Machine-learning estimates, not calculations

Substitutional Y on the Al site directly beside Be at an interstitial site in α-Al2O3 was studied in estimated HSE06, where its binding energy evaluated at the valence band's top equals -0.17 eV.
The interstitial As atom, q = +3 in zinc-blende GaP was studied in ML-estimated r2SCAN, where its long-range migration barrier equals 1.54 eV.
The Al_Si-Au_Si complex in 4H-SiC was studied in estimated HSE06, where its energy released by the reaction Al_Si(-1) + Au_Si(0) → Al_Si–Au_Si(-1) equals 0.1 eV.
The 1NN complex of one La atom in place of a host Hf atom with the Se_O substitutional defect in Hf0.5Zr0.5O2 in hafnia's polar orthorhombic form, with Hf and Zr in alternate (001) planes was studied in ML-predicted HSE06 (remark: shallow levels aren't counted), where its charge transition level (+3/+1) below the conduction band minimum equals 4.24 eV.
Be substituting for La as a nearest neighbour of the Cu interstitial in hexagonal La2O3 (space group P-3m1) was studied in estimated HSE06, where its stabilization energy of the pair in Be_La(-1) + Cu_i(-1) → Be_La–Cu_i(-2) equals 1.09 eV.
The Ag_Hf-V_O pair in polar orthorhombic HfO2 was studied in estimated HSE06, where its binding energy (positive if they attract) (Ag_Hf(-3) + v_O(0) → Ag_Hf–v_O(-3)) equals 1.15 eV.
Within ML-HSE06, the nearest-neighbour configuration of one Be atom in place of a host Ga atom and F at a site normally held by As in zinc-blende GaAs is found to have a binding energy for all-neutral constituents of 1.45 eV.
W on Zn moving with a neighbouring V_Zn with charge -2 in zinc-blende ZnS was studied in ML-r2SCAN, where its kinetic barrier to long-range diffusion equals 1.86 eV.
Within estimated r2SCAN, interstitial Sc atoms in charge state +3 in Si (diamond-cubic) is found to have a long-range migration barrier of 1.35 eV.
Within surrogate HSE06, the Nb_Zr-W_Zr pair in m-ZrO2 is found to have a binding energy associated with Nb_Zr(-1) + W_Zr(0) → Nb_Zr–W_Zr(-1) of 0.1 eV.
Within estimated HSE06, La on B's site next to Zr on B's site in cubic BN (remark: shallow levels aren't counted) is found to have a transition level above valence band (+2/+1) of 0.51 eV.
Within ML-estimated HSE06, substitutional W on the Ti site as a nearest neighbour of substitutional Ba on the Ti site in rutile TiO2 is found to have a complex binding energy with E_F at mid-gap of 0.36 eV.
Sb substituting for Si paired with interstitial Be in SiGe, ordered as zinc blende (the real alloy is random) was studied in ML-estimated HSE06, where its binding energy, neutral complex from neutral partners equals 0.22 eV.
The nearest-neighbour pair of Cd at a site normally held by Hf and the As_Hf substitutional defect in hafnon, HfSiO4 was studied in estimated HSE06, where its pair binding energy at total charge -1 equals 0.86 eV.
The nearest-neighbour pair of Cl substituting for O and the Nb_La substitutional defect in rhombohedral LaAlO3 was studied in ML-predicted HSE06, where its binding energy for Cl_O(+1) + Nb_La(+2) → Cl_O–Nb_La(+3) equals 0.15 eV.
Cl in place of one Ge atom paired with S substituting for Ge in germanium was studied in estimated HSE06, where its binding energy (positive if they attract) (Fermi level at the conduction band's bottom) equals 1.12 eV.